Neural-network predictions

compound & space group & system & functional & result \\
\hline
TmCoC₂ & Amm2 & (102) facet & ML-RPBE & ΔE_Cl (RPBE) -2.3 eV \\
Au₂YGa & Fm3̄m & (110) facet & ML-RPBE & ΔE_H (RPBE) 0.0 eV \\
Cs3TaP8 & I4/mcm & (101) surface & an ML model of the study of adsorption in HSE06+D4 (starting from r²SCAN+rVV10's structures) & HSE06+D4 adsorption energy of oxygen 0.3 eV \\
CaPtRhO₆ & P3̄1c & (21̄1̄4) facet & ML-r²SCAN & DFT-r2SCAN CO adsorption energy -1.5 eV \\
Mg₂InVO₆ & R3 & (0001) facet & ML-r²SCAN & hydrogen adsorption energy calculated with the r²SCAN functional -0.7 eV \\
indium monoselenide (InSe) & P4/nmm & (101) facet & ML-RPBE & adsorption energy of CO calculated with the RPBE functional 0.0 eV \\
Ir₃Ga & Pm3̄m & (310) facet & ML-r²SCAN & DFT-r2SCAN NH₃ adsorption energy -1.0 eV \\
Mn₄Cu₅ & I4/mmm & (301) facet & ML-RPBE & adsorption energy of OH calculated with the RPBE functional -0.6 eV \\
FeCo4Si5 & P4/mmm & (110) surface & ML-RPBE & ΔE_N (RPBE) 0.1 eV \\
tricobalt boride (Co₃B) & Pnma & (110) facet & ML-RPBE & ΔE_N (RPBE) -0.6 eV \\
NiCu & R3̄m & (0001) facet & ML-r²SCAN & DFT-r2SCAN H₂O adsorption energy -0.5 eV \\
LaYTeSe & R3m & (101̄1) facet & an ML model of the study of adsorption in HSE06 (starting from r²SCAN's structures) & adsorption energy E_ads of O at the HSE06 level -2.7 eV \\
Lu₄Sc₂Mo₃O₁₅ & Amm2 & (011) facet & ML-RPBE & adsorption energy of CO calculated with the RPBE functional -0.9 eV \\
La₂Ta₂Ni₁₅ & R3̄m & (101̄1) facet & ML-r²SCAN & oxygen adsorption energy calculated with the r²SCAN functional -1.8 eV \\
Sb5Te & C2/m & (001) surface & an ML model of the study of adsorption in HSE06 (starting from r²SCAN's structures) & adsorption energy E_ads of N at the HSE06 level 1.8 eV \\
ZrGa₂Sb & I4̄m2 & (112) facet & an ML model of the study of adsorption in HSE06+D4 (starting from r²SCAN+rVV10's structures) & HSE06-D4 adsorption energy of CO -1.3 eV \\
W2Al3C4 & P63/mmc & (10-10) surface & an ML model of the study of adsorption in HSE06 (starting from r²SCAN's structures) & energy of adsorption of NH₃ from the Heyd–Scuseria–Ernzerhof (HSE06) functional -1.3 eV \\
SiAu₃Al₂ & Cmmm & (110) facet & ML-RPBE & ΔE_O (RPBE) -0.7 eV \\
TaAl & Fd3̄m & (110) facet & ML-RPBE & ΔE_N (RPBE) -1.8 eV \\
Sc₂NiFe₅B₂ & P4/mbm & (110) facet & ML-RPBE & ΔE_O (RPBE) -2.1 eV \\
Ni₃CoPt₂ & P3m1 & (0001) facet & ML-r²SCAN & DFT-r2SCAN NH₂ adsorption energy 0.4 eV \\
CaPd₄Ge₂ & P4₂/mnm & (100) facet & ML-RPBE & ΔE_H (RPBE) -0.2 eV \\
Zn₇PbTaO₄N₅ & Cc & (010) facet & an ML model of the study of adsorption in HSE06+D4 (starting from r²SCAN's structures) & HSE06+D4 adsorption energy of carbon 3.6 eV \\
SnSeS & P4/mmm & (001) facet & an ML model of the study of adsorption in HSE06+D4 (starting from r²SCAN's structures) & HSE06-D4 adsorption energy of CO -0.2 eV \\
BaYSe₂ & R3m & (112̄0) facet & ML-RPBE & adsorption energy of OH calculated with the RPBE functional -2.0 eV \\
BaLaAg₂ & Pmma & (001) facet & ML-RPBE & ΔE_H (RPBE) -0.3 eV \\
Mg₂SiSnHg₃P₁₀ & I4̄ & (100) facet & ML-RPBE & ΔE_O (RPBE) -0.6 eV \\
TiNbB3 & Cmcm & (010) surface & ML-RPBE & ΔE_N (RPBE) -2.4 eV \\
Zr3TiGe4 & Pm-3m & (100) surface & ML-RPBE & ΔE_H (RPBE) 0.2 eV \\
MnRh₃In₂ & Cmmm & (001) facet & an ML model of the study of adsorption in HSE06 (starting from r²SCAN's structures) & adsorption energy E_ads of H at the HSE06 level -0.6 eV \\
MgRhGa₂ & P2₁/c & (010) facet & an ML model of the study of adsorption in HSE06+D4 (starting from r²SCAN's structures) & HSE06+D4 adsorption energy of hydrogen -0.3 eV \\
Ba₂AuGe & Fm3̄m & (111) facet & an ML model of the study of adsorption in HSE06 (starting from r²SCAN+rVV10's structures) & adsorption energy E_ads of H at the HSE06 level -0.4 eV \\